Within ML-r²SCAN+rVV10, Bi5Au8Cl (I-4) is found to have a D_calc of 13.4 g cm⁻³.

Within ML-DFT (r2SCAN), Sn2MgY3 (P-62m) is found to have a D_calc of 5.28 g cm⁻³.

Within ML-DFT (r2SCAN), O23P6 (Fm-3m) is found to have a D_calc of 2.17 g cm⁻³.

Ge3GaO6 (Cmmm) was studied in ML-DFT (r2SCAN), where its D_calc equals 5.42 g cm⁻³.

Within ML-DFT (r2SCAN), Zr2Zn3N3 (R-3m) is found to have a D_calc of 6.68 g cm⁻³.

Within ML-DFT (r2SCAN), Er6Co2Ga (Immm) is found to have a D_calc of 9.5 g cm⁻³.

Within ML-r²SCAN+rVV10, LiAlP2Se6 (C2) is found to have a D_calc of 4.11 g cm⁻³.

Within ML-r²SCAN+D4, TaNI2 (C2) is found to have a D_calc of 6.59 g cm⁻³.

Mg8Al9Sb3Ir4 (I-4) was studied in ML-DFT (r2SCAN), where its D_calc equals 5.67 g cm⁻³.

Pd12Ag3InTl3La (P4/mmm) was studied in ML-DFT (r2SCAN), where its D_calc equals 11.8 g cm⁻³.

Within ML-DFT (r2SCAN), Pd3Pt3BAs2 (P-62m) is found to have a D_calc of 13.5 g cm⁻³.

GaCu3Mn (Cmcm) was studied in ML-DFT (r2SCAN), where its D_calc equals 8.29 g cm⁻³.